Approximate values from a learned model for possibly hypothetical materials (not calculations):

Within ML-r²SCAN, YScAg<sub>2</sub>Ge<sub>2</sub> (P3m1) is found to have an elastic constant (C33) of 127 GPa.
Tm<sub>10</sub>HfCu<sub>2</sub>Te<sub>17</sub> (Pc) was studied in ML-r²SCAN, where its minimum lattice thermal conductivity equals 0.410 W/(m K).
Within ML-r²SCAN, Mg<sub>8</sub>Al<sub>4</sub>Ga<sub>3</sub>Sn<sub>6</sub>Ge<sub>3</sub> (F-43m) is found to have an interband ε2 (3 eV) of 23.9.
Within ML-r2SCAN+rVV10, amorphous Al64Mg28Si8 oxide (remark: a learned potential made the glass) is found to have a mean bond length of 1.852 Å.
Within ML-r²SCAN, Ca<sub>2</sub>EuCo<sub>3</sub>As<sub>9</sub> (I4mm) is found to have a log moment slope with log volume of 0.20.
Zr<sub>2</sub>Ru (Cmcm) was studied in ML-r²SCAN, where its reflectance (633 nm) equals 58.4 %.
Within ML-r²SCAN, Sc<sub>5</sub>MgPt<sub>6</sub> (Immm) is found to have an elastic constant (C13) of 116 GPa.
Within ML-r²SCAN, Sr<sub>2</sub>MnAgO<sub>6</sub> (I4/m) is found to have a magnetisation of 0.205 T.